formula, space group, case, theory, result
Cu2Pt3Cr(0001) surface, "P-3, #147", -, "ML-BEEF-vdW, on RPBE's structures", energy of adsorption Ead of hydrogen at the BEEF-vdW level -0.22 eV
Pd8Ta4C(010) surface, "Cmmm, #65", -, ML-RPBE, Ead of N using RPBE -0.39 eV
Cd2Ti4O(201) surface, "Cmc21, #36", -, ML-RPBE, Ead of H using RPBE -0.96 eV
Bi3Ti13(010) surface, "Amm2, #38", -, ML-RPBE, RPBE Ead(CO) -3.00 eV
GaW2Ge(110) surface, "Fm-3m, #225", -, an ML model of the study of adsorption in HSE06+D4 (starting from r2SCAN's structures), E_ads of CO (HSE06+D4) -1.98 eV
Pd5YSe(001) surface, "P4/mmm, #123", -, ML-r²SCAN, energy of hydrogen adsorption with the regularized-restored SCAN (r²SCAN) functional -0.64 eV
C22H32S4(100) surface, "P-1, #2", -, an ML model of the study of adsorption in HSE06 (starting from r2SCAN+rVV10's structures), adsorption energy E_ads of CO calculated with the HSE06 hybrid functional 0.01 eV
ZnZrN, I4/mmm, (110) surface, ML-RPBE, Ead of H using RPBE -0.33 eV
In3AgLa5(10-10) surface, "P63/mcm, #193", -, ML-RPBE, Ead of H using RPBE -0.73 eV
NaC4, P-1, (101) surface, ML-r²SCAN, energy of nitrogen adsorption with the regularized-restored SCAN (r²SCAN) functional 0.49 eV
Zr5Na4O12(10-10) surface, "P-3m1, #164", -, an ML model of the study of adsorption in HSE06 (starting from r2SCAN's structures), H adsorption energy (HSE06) 0.26 eV
Sc8CN3S4, R-3m, (0001) surface, ML-r²SCAN, energy of oxygen adsorption with the regularized-restored SCAN (r²SCAN) functional -2.54 eV